Predictions of a model fitted to DFT for real and hypothetical materials (not first-principles results):

Calculations on ScTaTi4N3 (Pmmm) with ML-hybrid DFT (HSE06) yield a predicted Eg of 0.00 eV. With ML-r2SCAN+rVV10, we obtain for monoclinic HfS3(001) on a cubic AlAs(110) substrate (remark: this method failed a lab check) an ideal work of separation (W_sep) of 0.26 J m-2. With ML-r2SCAN+rVV10, we obtain for Sn2Pd2Br9Cl3 (R-3m) an effective mass (holes) of 4.6 m_0. Calculations on amorphous Zr0.51Y0.49O1.755 with ML-DFT (r2SCAN) (remark: a learned potential made the glass) yield a static relative permittivity of 21.5.